Properties predicted by machine learning for materials that may not exist.

zinc cobaltite (space group P4122, no. 91) / ML-r2SCAN, quasi-harmonic to first order / average linear CTE at 300 K (r2SCAN): 6.4 ppm/°C
Y4In2MoSe8O4 (space group C2/c, no. 15) / ML-r²SCAN / orientation-averaged linear expansion coefficient α(300 K): 12.6 ppm/°C